Task: estimate the ML-DFT (r2SCAN) result for Ba8Rh7SbF40 [P-1].
Answer: energy offset between the first and second valence bands 0.005 eV

Q: What does ML-DFT (r2SCAN) give for GdSiF7 [P21/c]?
A: The energy offset between the first and second valence bands is 0.001 eV.

Q: What does ML-DFT (r2SCAN) give for Tl2Mn2GeS4 [Ibam]?
A: The energy offset between the first and second valence bands is 0.191 eV.

Q: What does ML-r2SCAN+rVV10 give for B2H2AgN3 [P-1]?
A: The energy offset between the first and second valence bands is 0.415 eV.

Q: What does ML-r2SCAN+rVV10 give for PbLa2S4 [C2]?
A: The energy offset between the first and second valence bands is 0.157 eV.

Task: estimate the ML-r2SCAN+rVV10 result for P2H2AgN3 [P-1].
Answer: energy offset between the first and second valence bands 0.242 eV

Q: What does ML-r2SCAN+rVV10 give for SbF5 [I4/m]?
A: The energy offset between the first and second valence bands is 0.002 eV.

Q: What does ML-DFT (r2SCAN) give for Na4Y4Ti6SO23 [P42/nmc]?
A: The energy offset between the first and second valence bands is 0.000 eV.

Task: estimate the ML-DFT (r2SCAN) result for Y2SF4 [R-3m].
Answer: energy offset between the first and second valence bands 0.005 eV

Q: What does ML-DFT (r2SCAN) give for Ba8NaP4BrO5 [P-1]?
A: The energy offset between the first and second valence bands is 0.036 eV.

Q: What does ML-DFT (r2SCAN) give for AgCaVO4 [Cmcm]?
A: The energy offset between the first and second valence bands is 0.021 eV.

Q: What does ML-r2SCAN+rVV10 give for Cs2CeBr2F4 [C2/m]?
A: The energy offset between the first and second valence bands is 0.022 eV.